Formula & Symmetry & Method & Remark & Predicted band gap [eV] \\
\hline
Ta2WMo2O14 & P21/c & ML-HSE06 hybrid DFT & - & 3.33 \\
MgGa$_{2}$Hf$_{2}$Se$_{8}$ & P-3m1 & ML-HSE06 hybrid DFT & - & 0.97 \\
HfTaSi & P4/nmm & ML-HSE06 hybrid DFT & - & 0.00 \\
KCrSF$_{2}$ & P4/mmm & ML-HSE06 hybrid DFT & - & 1.39 \\
Cs$_{2}$InAuAs & P-4m2 & ML-HSE06 hybrid DFT & - & 0.00 \\
EuYZr4Pa2O16 & Pc & ML-evGW0 & - & 3.64 \\
TlGa$_{3}$(BO$_{3}$)$_{4}$ & C2/c & ML-HSE06 hybrid DFT & - & 3.78 \\
C4H3BF2LiNO4 & Pnma & ML-DD-r²SCANH with spin-orbit coupling & - & 8.92 \\
CaGa3Ge3Te2As3Se3 & P-1 & ML-GW (G₀W₀@r²SCAN) & - & 1.49 \\
LiHgGeF6 & P-31c & ML-HSE06 hybrid DFT & - & 2.87 \\
NiTiS$_{4}$ & P2/m & ML-HSE06 hybrid DFT & - & 0.08 \\
Sm$_{2}$ScNb$_{3}$O$_{12}$ & P2$_{1}$/m & ML-DD-RSH-CAM with spin-orbit coupling & 4f levels left out & 5.84 \\
LiBe$_{2}$GaSe$_{4}$ & I-42m & ML-DD-r²SCANH with spin-orbit coupling & - & 3.82 \\
LiZnGaAs$_{2}$ & Fdd2 & ML-HSE06 with spin-orbit coupling & - & 1.09 \\
La$_{2}$GeTe & P6$_{3}$/mmc & ML-HSE06 hybrid DFT & - & 0.00 \\
Rb3K2ReO6 & P4/mbm & ML-HSE06 hybrid DFT & - & 3.18 \\
Sr$_{5}$Sc$_{6}$O$_{14}$ & P2$_{1}$2$_{1}$2 & ML-HSE06 hybrid DFT & - & 4.92 \\
BeGaRhSe$_{4}$ & Imma & ML-HSE06 hybrid DFT & - & 1.18 \\
Th$_{6}$Mg$_{3}$Be$_{3}$Al$_{4}$O$_{24}$ & Ia-3d & ML-HSE06 hybrid DFT & - & 5.39 \\
NiAsO3 & P1 & ML-HSE06 hybrid DFT & - & 4.09 \\
Li$_{2}$BeIn$_{28}$Br$_{7}$Cl$_{25}$ & P2$_{1}$2$_{1}$2$_{1}$ & ML-HSE06 hybrid DFT & - & 2.08 \\
ThSc$_{3}$TiTl$_{3}$S$_{14}$ & Imm2 & ML-HSE06 hybrid DFT & - & 1.40 \\
Mg$_{2}$GaSn$_{2}$As$_{5}$ & Amm2 & ML-G0W0 with spin-orbit coupling & - & 0.86 \\
Cs8MoAs14S4 & C2 & ML-HSE06 hybrid DFT & - & 1.30 \\
BaLaAuSeS2 & P-1 & ML-HSE06 hybrid DFT & - & 2.29 \\
Cu3Zn2Ga3S8 & P-4 & ML-HSE06 hybrid DFT & - & 2.30 \\
Li$_{2}$In$_{7}$W$_{8}$F$_{48}$ & P-1 & ML-HSE06 hybrid DFT & - & 0.95 \\
Fe$_{2}$PaNbO$_{8}$ & I-4m2 & ML-HSE06 hybrid DFT & - & 3.10 \\
InAlF$_{6}$ & Fm-3m & ML-HSE06 hybrid DFT & - & 7.67 \\
Sr$_{2}$MgAlN$_{3}$ & C2/c & an ML model of an optimally tuned hybrid with spin-orbit coupling & - & 3.44 \\
RbCu$_{2}$TaTe$_{4}$ & Ama2 & ML-HSE06 hybrid DFT & - & 1.79 \\
Sc$_{14}$In$_{2}$Ge$_{8}$Te$_{7}$Se & Cmcm & ML-HSE06 hybrid DFT & - & 0.00 \\